Machine-learning estimates, not calculations

We ran surrogate HSE06 on the Ca_Hf-Cu_Hf complex in monoclinic HfO2 [P21/c] and found that its stabilization energy of the pair in Ca_Hf(-2) + Cu_Hf(0) → Ca_Hf–Cu_Hf(-2) is 1.09 eV.
We ran ML-HSE06 on the O_Ge-Si_Ge complex in diamond-cubic Ge [Fd-3m] and found that its binding energy for O_Ge(+1) + Si_Ge(0) → O_Ge–Si_Ge(+1) is 0.36 eV.
When Re on Al moving with a neighbouring V_Al in charge state +1 in θ-Al2O3 is calculated with ML-estimated r2SCAN, the migration barrier is 3.15 eV.
We ran ML-predicted HSE06 on nitrogen in place of one oxygen atom paired with phosphorus substituting for zirconium in monoclinic ZrO2 [P21/c] and found that its binding energy for N_O(-1) + P_Zr(-1) → N_O–P_Zr(-2) is 0.22 eV.
When the 0 state of Te_O with a neighbouring V_O in TiO2 (rutile) is calculated with ML-HSE06, the hopping barrier for long-range diffusion is 2.96 eV.
When Se on Si's site next to interstitial vanadium (V, which isn't a vacancy) in diamond cubic Si [Fd-3m] is calculated with surrogate hybrid DFT (HSE06) (remark: shallow levels aren't counted), the transition level above valence band (+2/+1) is 0.12 eV.
We ran estimated HSE06 on Cl on Se's site next to interstitial Be in 2H-WSe2 [P63/mmc] and found that its stabilization energy of the pair in Cl_Se(+1) + Be_i(+2) → Cl_Se–Be_i(+3) is -0.8 eV.
We ran ML-predicted HSE06 on a complex of a Be atom occupying a C site and interstitial F in cubic diamond (C) (remark: shallow levels aren't counted) and found that its energy of the 0/-1 transition above the valence band top is 0.93 eV.
When interstitial B diffusion in ZnO [P63mc] (wurtzite, charge -1) is calculated with ML-estimated r2SCAN, the long-range migration barrier is 1.35 eV.
When the nearest-neighbour configuration of an interstitial F atom and substitutional Be on the Si site in 3C-SiC is calculated with ML-HSE06, the binding energy when E_F lies at mid-gap is 1.86 eV.
When F_S + V_S complex, q = +3 in zinc-blende ZnS is calculated with estimated HSE06, the rate-limiting migration barrier is 1.55 eV.
We ran ML-estimated HSE06 on a complex of a Fe_B substitution and Zr replacing a B atom in c-BN and found that its neutral-state association energy is 2.23 eV.